Regarding S₀.₇₀₅Te₀.₂₃₅Fe₄P₁₂.₀₈, its ML-estimated lattice thermal conductivity is 10 W/mK.